# ML estimates for materials that may not exist (not simulated directly)

With ML-r2SCAN, we obtain for the LiSmS2(0001) surface (R-3m) (remark: 4f levels left out) an ionization potential of 5.13 eV.
With ML-r2SCAN, we obtain for CoAu3Bi8 (P2/m) a resistivity at 300 K of 32.3 μΩ cm.
With ML-r2SCAN+rVV10, we obtain for a neutral Se vacancy in TbBiSe (P4/nmm) (Se-rich) a formation energy of 3.95 eV.
Calculations on the Cl_O defect in LiTiNbO5 (I4/m) with ML-HSE06 (remark: further charges may be stable) yield a transition level above valence band (+1/0) of 3.84 eV.